TiZr–amorphous ZrO2 interface / ML-DFT-r2SCAN (remark: a learned potential made the glass; this method failed a lab check) / eWF: 3.73 eV
Sr8Sb5Br in I-4 / ML-G0W0 with spin-orbit coupling / estimated bandgap: 1.80 eV
BaWO4 (101) (scheelite type)–In (101) interface / ML-r2SCAN+rVV10 with HSE06 band edges / Schottky barrier Φn: 2.24 eV
a-Ga45Sb7Se19Te29 / ML-r2SCAN with HSE06's shift (remark: a learned potential made the glass; this method failed a lab check) / estimated Tauc-plot optical bandgap: 1.04 eV
MgHgSn2P2 in P-3m1 / ML-r2SCAN+rVV10 / bulk modulus B0: 46.0 GPa
single-layer SnO supported on NbS2 / ML-r2SCAN+rVV10 / unrelaxed separation energy per unit area: 0.30 J m⁻²
a-Ti0.81K0.19O1.715 / ML-DFT-r2SCAN (remark: a learned potential made the glass) / ε(0): 24.6
cubic BaCaMgWO6 in F-43m / ML-DFT-HSE06 / high-frequency dielectric constant: 3.97